Estimates for ideal, clean interfaces

When a β-W(110)/TlErS2(0001) junction is calculated with estimated r2SCAN+rVV10 (remark: this method failed a lab check: work of separation), the work of separation is 1.58 J/m².
We ran estimated r2SCAN+rVV10 on a BiOI(001)/SnF4(001) junction and found that its work of separation is 0.17 J/m².
We ran estimated r2SCAN+rVV10 on a Co2MnAl(110)/SrHg(100) junction and found that its work of separation is 2.18 J/m².
We ran estimated r2SCAN+rVV10 on a HfB2(10-11)/fcc Co(111) junction and found that its work of separation is 4.26 J/m².
When a TiC(100)/AgScO2(01-12) junction is calculated with estimated r2SCAN+rVV10 (remark: this method failed a lab check: work of separation), the work of separation is 0.85 J/m².
When a Sr2TiO4(110)/LiO(0001) junction is calculated with estimated r2SCAN+rVV10, the work of separation is 0.93 J/m².
We ran estimated r2SCAN+rVV10 on an AlTi4N3(0001)/PbBr2(001) junction (remark: this method failed a lab check: work of separation) and found that its work of separation is 1.97 J/m².
We ran estimated r2SCAN+rVV10 on a Hf2S(0001)/AgGaTe2(110) junction (remark: this method failed a lab check: work of separation) and found that its work of separation is 2.44 J/m².
When a RuSi(110)/Li2Te(110) junction is calculated with estimated r2SCAN+rVV10, the work of separation is 1.15 J/m².
When a bcc W(111)/PrH2(111) junction is calculated with estimated r2SCAN+rVV10, the work of separation is 2.74 J/m².
We ran estimated r2SCAN+rVV10 on a Cu15Si4(110)/Al(110) junction and found that its work of separation is 2.84 J/m².
When a Ru(0001)/Cs2PbCl6(100) junction is calculated with estimated r2SCAN+rVV10 (remark: this method failed a lab check: work of separation), the work of separation is 0.51 J/m².
When the Ga(010)/NaCl(110) interface is calculated with estimated r2SCAN+rVV10 (remark: this method failed a lab check: a work of adhesion's change between two substrates), the work of separation is 0.33 J/m².
When a Bi2Te3(0001)/Sr3As4(010) junction is calculated with estimated r2SCAN+rVV10, the work of separation is 0.43 J/m².
When a hexagonal NbN(10-11)/TaB(111) junction is calculated with estimated r2SCAN+rVV10, the work of separation is 4.4 J/m².
When a Ba3SnO(100)/AlInN2(010) [wurtzite (10-10)] junction is calculated with estimated r2SCAN+rVV10 (remark: this method failed a lab check: work of separation), the work of separation is 2.02 J/m².
We ran estimated r2SCAN+rVV10 on an Yb(111)/ScAlO3(110) junction (remark: this method failed a lab check: work of separation) and found that its work of separation is 1.48 J/m².
When Pnma PdGe(111) on Pmmn Cu3Sn(021) is calculated with estimated r2SCAN+rVV10, the work of separation is 2.25 J/m².
We ran estimated r2SCAN+rVV10 on a CuInTe2(110)/Mg2Ge(110) junction and found that its work of separation is 1.36 J/m².
We ran estimated r2SCAN+rVV10 on a Zr2Ni(211)/PdTe2(0001) junction and found that its work of separation is 2.87 J/m².
We ran estimated r2SCAN+rVV10 on a TaS3(10-2)/ZrH2(101) junction and found that its work of separation is 1.16 J/m².
We ran estimated r2SCAN+rVV10 on a TaN(10-10) (P-6m2)/In(110) junction and found that its work of separation is 1.17 J/m².
When a Pm(0001)/CuBSe2(101) junction is calculated with estimated r2SCAN+rVV10 (remark: this method failed a lab check: work of separation), the work of separation is 2.24 J/m².
We ran estimated r2SCAN+rVV10 on a PtTe(0001)/Ti6O(0001) junction and found that its work of separation is 2.51 J/m².